Surrogate-model predictions for known or invented materials:

ML-r2SCAN run on arsenic pentasulfide (space group Fdd2), (010) face finished: ionization potential (IP) = 6.12 eV
ML-HSE06 run on BaSrIn4S8 (space group P-1) finished: predicted bandgap = 2.95 eV
ML-r2SCANh run on La2O2(O2) (space group C2/m) finished: optical permittivity ε_opt = 3.84
ML-r2SCAN+U run on Cu2BCO8 (space group P21) (remark: without LO-TO splitting) finished: ω_max(Γ) = 1701 1/cm
ML-r2SCAN run on Y5Zn8InAu8 (space group Fmm2) finished: predicted bandgap = 0.00 eV
ML-HSE06 run on CuFe2S2 (space group Cmcm) finished: predicted bandgap = 0.77 eV
ML-r2SCAN+rVV10 with HSE06 band edges run on BaTe3(101) [P-421m]/GeSb2Te4(0001) [R-3m] finished: valence band offset ΔE_v (positive if lower in GeSb2Te4) = -0.59 eV
ML-r2SCAN with HSE06 band edges run on AlPO4 (space group P2/c), N on O's site, in the growth that favours it most (remark: further charges may be stable) finished: defect formation energy at mid-gap = 2.42 eV
ML-HSE06 run on ScSbO4 (space group C2/c) finished: predicted bandgap = 4.44 eV
ML-r2SCAN+rVV10 with HSE06 band edges run on Bi2O2Te(103) [I4/mmm] contacted by Gd2BiO2(001) [I4/mmm] (remark: this method failed a lab check; 4f levels left out) finished: electron Schottky barrier = -0.58 eV
ML-r2SCAN with hybrid band edges run on amorphous NbYO4/InSb interface (remark: a learned potential made the glass; this method failed a lab check) finished: conduction-band offset ΔE_c (NbYO4 relative to InSb) = 2.33 eV
ML-r2SCAN run on Ti8Mn5Cu12Pt10Au (space group R-3m) finished: ħω_p = 2.36 eV
ML-r2SCAN+rVV10 run on non-crystalline TeGeGaOx (Te:Ge:Ga = 40:32:28) (remark: a learned potential made the glass) finished: energy of formation ΔE_f = -1.54 eV per atom
ML-r2SCAN+rVV10 with HSE06 band edges run on CaLaAgTe3 (space group P21/m), Br on Te's site (remark: further charges may be stable) finished: (0/+1) level relative to the valence band maximum = 1.17 eV
ML-B3LYP run on Mg3GeO5 (space group P4/nmm) finished: optical permittivity ε_opt = 2.87
ML-r2SCAN run on Y3CuSiTe7 (space group P63) finished: ion-clamped dielectric constant (r²SCAN) = 10.1
ML-r2SCAN with HSE06's shift run on non-crystalline Ge–Te–Se (18 at.% Ge, 73 at.% Te and 9 at.% Se) (remark: a learned potential made the glass; this method failed a lab check) finished: predicted Tauc gap energy E_T = 0.67 eV
ML-r2SCAN+rVV10 run on Cd3BiF9 (space group P4/nmm) finished: ε_s = 12.9
ML-r2SCAN+rVV10 run on GaCuBi6Te11 (space group P4/n) finished: isotope-pure κ_ph at T = 300 K, averaged over directions (BTE, r2SCAN) = 0.62 W/mK
ML-r2SCAN+U+rVV10 and HSE06 run on BaLaFeO4 (space group Pnma) finished: optical permittivity ε_opt = 4.46
ML-r2SCAN run on Sr2LiCrO3S (space group P4/nmm), Li–Cr antisite pair, charge: 0 finished: formation energy of a close antisite pair = 1.94 eV
ML-r2SCAN, quasi-harmonic to first order run on ZrCo2Ni3 (space group Ama2) finished: mean linear thermal expansion coefficient at 300 K from r2SCAN = 10.7 ppm/°C
ML-r2SCAN run on InAs(001) covered by PtZn finished: specific interface energy γ_i = 0.88 J/m^2
ML-r2SCAN run on SiBC2 (space group F-43m) finished: bulk modulus B_0 = 220 GPa
ML-r2SCAN+rVV10 run on C5H6OS2 (space group P21/c) finished: bulk modulus B_0 = 11.7 GPa
ML-r2SCAN run on Al impurity in Ir at T = 400 K finished: grain-boundary segregation free energy ΔG_seg = -0.28 eV
ML-r2SCAN+rVV10 run on Sc3S4 (space group P63/m), (11-20) surface finished: work function φ = 4.10 eV
ML-r2SCAN+rVV10 with HSE06 band edges run on La2Hf2O7(110) [Fd-3m] contacted by Ni2Si(101) [Pnma] (remark: this method failed a lab check) finished: electron Schottky barrier = 2.39 eV
ML-r2SCAN+rVV10 with HSE06 band edges run on Fm-3m Pt(110) on R3m InGaZnO4(11-20) (remark: this method failed a lab check) finished: electron Schottky barrier = 0.61 eV
ML-r2SCAN+U and HSE06 run on PrMnSiO5 (space group C2) finished: ε_s = 12.2
ML-r2SCAN run on rhombohedral boron subnitride B13N2 finished: electrical resistivity at 300 K = 44.5 μΩ-cm
ML-r2SCAN+U run on Ba4Sr2Fe3Te3O18 (space group C2/m) finished: bulk modulus B_0 = 131 GPa